Calculated results with some random noise added

approximate HSE06 hybrid DFT predicts that diffusion of interstitial boron in diamond-cubic silicon (singly positive) has a three-dimensional migration energy of 0.75 eV.

approximate HSE06 hybrid DFT gives the Cl_O-Li_Ga complex in β-gallium oxide (remark: the host may rearrange around Cl_O–Li_Ga(+2)) a (+/2+) charge transition level above the VBM of 0.54 eV.

approximate HSE06 hybrid DFT predicts that the F_O-V_O complex in zircon-type ZrSiO4 has a pair binding energy (neutral pair from neutral constituents, isolated defects minus complex) of 1.06 eV.

approximate HSE06 hybrid DFT predicts that the Zr_Si-Na_i complex in low quartz (silica) (remark: the host may rearrange around Zr_Si–Na_i(-1)) has a (-/+) charge transition level above the VBM of 5.87 eV.

approximate HSE06 hybrid DFT predicts that the C_N-V_N complex in h-boron nitride (remark: C_N–v_N(0) has rearranged away from the named sites) has a pair binding energy ((C_N-V_N)^{0} from C_N^{-} + V_N^{+}, isolated defects minus complex) of 1.98 eV.

approximate HSE06 hybrid DFT gives the Y_Hf-V_O complex in ferroelectric orthorhombic hafnium oxide a pair binding energy (neutral pair from neutral constituents, isolated defects minus complex) of 3.73 eV.

approximate HSE06 hybrid DFT gives N on O's site next to interstitial H in monoclinic ZrO2 (P21/c) a (0/2+) charge transition level below the CBM of 3.78 eV.

approximate r2SCAN meta-GGA predicts that diffusion of interstitial ruthenium in α-quartz germanium dioxide (singly positive, unpaired electrons: 3) has a migration energy along [0 0 1] of 0.48 eV.